Estimates for ideal, clean interfaces

We ran ML-estimated r2SCAN+rVV10 on Li(110) on KTaO3(110) (cubic perovskite structure) (remark: this method failed a lab check: a work of adhesion's change between two substrates) and found that its interfacial work of separation is 1.44 J m-2. We ran ML-estimated r2SCAN+rVV10 on tetragonal Ba2ZnN2(001) on top of tetragonal AgAlS2(101) and found that its interfacial work of separation is 1.02 J m-2. We ran ML-estimated r2SCAN+rVV10 on P4/mmm FePt(001) on P21/c Co2Al9(011) and found that its interfacial work of separation is 4.44 J m-2. When tetragonal FePd(101) on top of zircon-type NbBO4(110) is calculated with ML-estimated r2SCAN+rVV10 (remark: this method failed a lab check: work of separation), the interfacial work of separation is 1.73 J m-2. We ran ML-estimated r2SCAN+rVV10 on CsCl-type HoRh(111) on top of cubic YPt3(100) and found that its interfacial work of separation is 3.96 J m-2. When cubic Co2MnGa(100) on top of trigonal MgBe2N2(10-11) is calculated with ML-estimated r2SCAN+rVV10 (remark: this method failed a lab check: work of separation), the interfacial work of separation is 1.8 J m-2. We ran ML-estimated r2SCAN+rVV10 on cubic ScSb(100) on top of hexagonal ScB2(11-20) and found that its interfacial work of separation is 1.76 J m-2. We ran ML-estimated r2SCAN+rVV10 on body-centered cubic Li(110) on top of orthorhombic BaPdS2(010) (remark: this method failed a lab check: work of separation) and found that its interfacial work of separation is 1.45 J m-2. We ran ML-estimated r2SCAN+rVV10 on face-centered cubic Rh(111) on top of cubic Ca3BiN(110) (remark: this method failed a lab check: work of separation) and found that its interfacial work of separation is 1.54 J m-2. When body-centered cubic K(100) on top of antifluorite Na2Te(110) is calculated with ML-estimated r2SCAN+rVV10 (remark: this method failed a lab check: work of separation), the interfacial work of separation is 0.29 J m-2. When hexagonal Zr5Si3(0001) on top of triclinic Bi4O7(010) is calculated with ML-estimated r2SCAN+rVV10 (remark: this method failed a lab check: work of separation), the interfacial work of separation is 5.15 J m-2. When cubic PtAl(100) on top of cubic BeS(100) is calculated with ML-estimated r2SCAN+rVV10 (remark: this method failed a lab check: work of separation), the interfacial work of separation is 1.75 J m-2. When rhombohedral BaTiF6(01-12) on top of cubic CdSe(110) is calculated with ML-estimated r2SCAN+rVV10, the interfacial work of separation is 0.25 J m-2. When NaCl-type TbAs(100) on top of hexagonal NbAu2(10-10) is calculated with ML-estimated r2SCAN+rVV10, the interfacial work of separation is 2.61 J m-2. When P21/c SrBiO3(010) on Pm-3m CsBr(110) is calculated with ML-estimated r2SCAN+rVV10, the interfacial work of separation is 0.54 J m-2. We ran ML-estimated r2SCAN+rVV10 on Im-3m Fe(100) on Pm-3n W(100) and found that its interfacial work of separation is 4.99 J m-2.